Rough figures, taken from calculations and perturbed at random.

The approximate HSE06 result for the ΔE (interstitial in GaAs interior minus main interface site) of Cu as an interstitial at the interface of Al0.25Ga0.75As on GaAs(001) (1.56×10¹⁴ per cm²) is about 0.12 eV.
Within approximate r2SCAN, the bulk-to-interface segregation energy ΔE<sub>seg</sub> (AlN bulk reference) for Al- or Ga-site In at the AlN-on-GaN(0001) interface (0.71 x 10^14 cm^-2) comes to 0.0 eV.
Based on approximate HSE06, the E<sub>b</sub> (neutral pair from neutral constituents, positive means attraction) for a Hf–Hf defect pair (HfGe–HfGe) in hexagonal GeO<sub>2</sub> is estimated at about -0.4 eV.
If you need the valence band offset ΔE<sub>v</sub> (positive if lower in GaSb) for the InAs<sub>0.8125</sub>P<sub>0.1875</sub>/GaSb heterojunction on a (001) GaSb substrate, approximate HSE06+SOC gives about -0.6 eV.
Applied to migration of the B interstitial in hafnium oxide (HfO<sub>2</sub>) (P2<sub>1</sub>/c, monoclinic, triply positive), approximate HSE06 gives the migration energy barrier along the [0 0 1] direction as 0.68 eV.
If approximate r2SCAN is used for F on O's site next to F on O's site in rhombohedral LaAlO3 (R-3c), the resulting relative energy of the most stable configuration found at 3.57 Å separation (q = +2, closest pair set to zero) is -0.06 eV.
As for the MgTe/Cd<sub>0.4375</sub>Mg<sub>0.5625</sub>Te heterojunction on a (110) Cd<sub>0.125</sub>Mg<sub>0.875</sub>Te substrate, the conduction band offset ΔE<sub>c</sub> (positive if lower in MgTe) with approximate HSE06+SOC comes out at -0.26 eV.
Entry for migration of the Mo interstitial in yttrium aluminum oxide (Y<sub>3</sub>Al<sub>5</sub>O<sub>12</sub>) (Ia-3d, garnet, triply positive, unpaired electrons: 3): approximate r2SCAN migration barrier for 3D diffusion = about 1.49 eV.
The predicted conduction band offset ΔE<sub>c</sub> (positive if lower in Ge) for the interface of GaAs on Ge(001), using approximate r2SCAN, is about -0.19 eV.
The entry for a (11-21) grain boundary in Ru with O in hole 1 records the approximate r²SCAN (Ansatz, on a learned potential's structure, grain ang: 13, mesh ang: 32, relaxed ang: 9) E<sub>seg</sub> per defect as -0.9 eV.
The short answer is that the approximate HSE06 E<sub>b</sub> (neutral pair from neutral constituents, positive means attraction) for S on N's site next to Sn on Ga's site in wurtzite GaN (P63mc) is -0.5 eV.
Q: What is the approximate r2SCAN E<sub>seg</sub> (from bulk Si) for Mg in place of Ge or Si at the interface of Ge on Si(110) (1.59×10¹⁴ per cm²)? A: about -1.0 eV.
